Neural-network predictions for materials that may not exist

Q: What does ML-r2SCAN meta-GGA give for Pt16Cu3In8Sc6 (P4/mmm)?
A: The bulk modulus B is 160 GPa.

Task: estimate the ML-r2SCAN meta-GGA result for CoCaC (P-1).
Answer: bulk modulus B 80 GPa

Task: estimate the ML-r2SCAN meta-GGA result for Co2Ca4BaN4 (P4/ncc).
Answer: bulk modulus B 69 GPa

Q: What does ML-r2SCAN meta-GGA give for Sr2Ag2TeSeCl2 (P4mm)?
A: The bulk modulus B is 42 GPa.

Q: What does ML-r2SCAN meta-GGA give for PtPdF5 (C2/c)?
A: The bulk modulus B is 31 GPa.

Task: estimate the ML-r2SCAN+rVV10 result for Si22H14N2 (P-1).
Answer: bulk modulus B 24 GPa

Task: estimate the ML-r2SCAN meta-GGA result for Sc2SiBiAu2 (P-62m).
Answer: bulk modulus B 95 GPa

Task: estimate the ML-r2SCAN meta-GGA result for AgRh2Mg8 (C2/m).
Answer: bulk modulus B 60 GPa

Task: estimate the ML-r2SCAN+rVV10 result for Ge5Te8 (C2/m).
Answer: bulk modulus B 30 GPa

Q: What does ML-r2SCAN meta-GGA give for WTbC2 (P6_3mc)?
A: The bulk modulus B is 223 GPa.

Q: What does ML-r2SCAN meta-GGA give for Sr3BiO3Br3 (P-1)?
A: The bulk modulus B is 29 GPa.

Task: estimate the ML-r2SCAN meta-GGA result for BiMg2Se (R-3m).
Answer: bulk modulus B 54 GPa

Task: estimate the ML-r2SCAN meta-GGA result for NbHf4C5 (I4/m).
Answer: bulk modulus B 264 GPa

Task: estimate the ML-r2SCAN+rVV10 result for spinel Sc2MgTe4.
Answer: bulk modulus B 50 GPa

Q: What does ML-r2SCAN+U give for VSnO3 (P-1)?
A: The bulk modulus B is 79 GPa.

Q: What does ML-r2SCAN meta-GGA give for Y2YbIr4Ga3 (P-4m2)?
A: The bulk modulus B is 138 GPa.